Machine-learning estimates, not calculations

wurtzite AlN, As_{N}–In_{Al} pair by ML-estimated DFT-HSE06 (remark: shallow levels aren't counted) => E_c − ε(2+/1+) 4.8 eV
cassiterite (O2Sn), Br_{O}–S_{O} pair by ML-estimated DFT-HSE06 => binding energy E_b (neutral pair from neutral constituents, positive means attraction) 0.31 eV